# Approximate values from a learned model for materials that may not exist (not first-principles results)

Formula  Symmetry  System  Theory  Remark  Result
Al2BaMn3  Cmcm  -  ML-DFT (LDA)  -  states at Fermi level 0.8 per eV per atom
InTa2Ti2  R-3m  -  ML-DFT (r2SCAN)  -  absorption of a small sphere in water (400 to 700 nm) 13 μm²/μm³
Ag2AlBiS4  Pmn21  -  ML-r²SCAN+rVV10  -  vibrational free energy (298 K) -30 meV/atom
AlBaHSi  P3m1  -  ML-DFT (r2SCAN)  -  electron density of states mass 1.2 m_e
AsFePSi  Pnma  native P interstitial, in the growth that favours it most  ML-r²SCAN with HSE06 band edges  further charges may be stable  formation energy with Fermi level at valence band top (charge +2) 2.9 eV
YTiRuO6  Cmc21  -  ML-DFT (r2SCAN)  -  estimated least direct gap slope with log volume 0.9 eV
AgGdOTe  P4/nmm  -  ML-DFT (r2SCAN)  -  electron polaron binding 43 meV
GeNa3Se3  P21/c  -  ML-DFT (r2SCAN)  -  volume 26 Å³ per atom
Zr5Rh9  R3m  -  ML-DFT (r2SCAN)  -  cohesive energy 6.3 eV/atom
Ni5Pd  Cmmm  -  ML-DFT (r2SCAN)  -  largest atomic moment 0.8 μB
SrCaY2Zn2Ga2  P21  -  ML-DFT (r2SCAN)  -  states at the Fermi level 0.38 per eV per atom
AlIrMnPt  I-4m2  -  ML-DFT (r2SCAN)  -  rms Fermi velocity 6.6 ×10⁵ m/s
Nb3Pt(111) [Pm-3n] on top of Pr(0001) [P63/mmc]  -  -  ML-r²SCAN+rVV10  -  contact potential 0.7 eV
AsBi8Se3Te4  Fmmm  -  ML-r²SCAN+rVV10  -  least unscreened plasma energy over polarisations 3.8 eV
ordered Na0.5Li0.5CaCl3  R3  -  ML-r²SCAN+rVV10  -  cohesive energy 4.0 eV/atom
Ga3Rh2  I4/mmm  -  ML-DFT (r2SCAN)  -  hydrostatic bulk modulus 161 GPa